Wherever a method is named below, the value is a machine-learned estimate of what it would give, not a calculation or measurement. Some random noise has been added.

Going by ML-estimated HSE06, the pair binding strength (energy by which the neutral pair lies below its separate neutral constituents) for zinc-blende BAs with the N-on-As substitution sitting right next to P on the B sublattice should be 2.08 eV.
ML-estimated r2SCAN+rVV10 relaxed film-substrate work of separation for a film of Cu(111) on Sr-ended SrZrO3(101) (orthorhombic perovskite structure) with F at an areal density of 13.4 nm^-2 at the interface (remark: this method failed a lab check: a work of adhesion's change between two substrates): about 1.3 J/m2.
Turning to a complex of Sb occupying one F site and one Sc atom in place of a host Ca atom at nearest-neighbour separation in CaF2, the ML-estimated HSE06 pair binding strength (energy by which the neutral pair lies below its separate neutral constituents) amounts to 4.6 eV.
The table lists the ML-estimated r2SCAN interfacial work of separation (both surfaces relaxed, impurity retained by the one that binds it more strongly) for an overlayer of Rh(001) on rhombohedral trifluoride-type AlF3(10-10) with 12.5 Si atoms per square nanometre at the buried interface (remark: not checked against measurements) as 0.1 J/m².
For the defect in silicon made by adding one Ti atom in an interstitial position to the As4V cluster, the ML-estimated HSE06 incremental binding energy (separate cluster and interstitial minus the combined complex, all neutral) is about 1.8 eV.
Entry for the Ti_i defect added to a vacancy whose nearest neighbours include four Bi in silicon (remark: all defects neutral): ML-estimated HSE06 incremental interstitial binding energy = about 0.9 eV.
The ML-estimated HSE06 binding energy for the first-neighbour pair formed by a single Ru atom replacing Si and the Sc-on-Si substitution in Si (Fd-3m) (remark: all defects neutral) is 1.7 eV.
Here the binding energy (drop in energy from two distant neutral defects to one neutral pair) for the nearest-neighbour pair of S at a site normally held by Se and the Ca_Mo substitutional defect in monolayer MoSe2 is given by ML-estimated HSE06 as 0.2 eV.
For the interface between V(110) and rhombohedral perovskite-type LaAlO3(11-20) containing F at a coverage of 0.17 ML (remark: this method failed a lab check: a work of adhesion's change between two substrates), ML-estimated r2SCAN+rVV10 gives the relaxed separation energy per unit area as 2.4 J/m2.
